Estimated by a model fitted to DFT

formula  space group  system  method  result
zinc-blende GaAs  F-43m  P-on-As substitution next to one K atom in place of a host Ga atom  surrogate HSE06  binding energy (positive if they attract) (K_Ga(0) + P_As(0) → K_Ga–P_As(0)) 0.48 eV
cubic InP  F-43m  interstitial Fe directly beside Ga substituting for In  surrogate HSE06  binding energy in the neutral charge state 0.1 eV
α-quartz SiO2  -  Ag on Si's site next to interstitial Cu  estimated HSE06  binding energy associated with Ag_Si(-1) + Cu_i(+1) → Ag_Si–Cu_i(0) 2.9 eV
bixbyite Y2O3  -  substitutional sulfur on the oxygen sublattice paired with a nitrogen atom at an interstitial site  ML-HSE06  binding energy of the complex formed via S_O(+3) + N_i(+2) → S_O–N_i(+5) -0.08 eV
β-Ga2O3  -  nearest-neighbour pair of Mg occupying one Ga site and interstitial Ni  surrogate HSE06  E_B (neutral) 3.2 eV
2H-AlN  -  Zr_Al-K_i pair  ML-HSE06  energy gain upon Zr_Al(0) + K_i(+1) → Zr_Al–K_i(+1) 0.38 eV
4H-SiC  -  first-neighbour pair formed by the N interstitial and B occupying one C site  estimated HSE06  binding energy in the neutral charge state 2.21 eV
wurtzite GaN  P63mc  Ti substituting for Ga next to a single S atom replacing N  ML-predicted HSE06  binding energy evaluated at the valence band's top -0.55 eV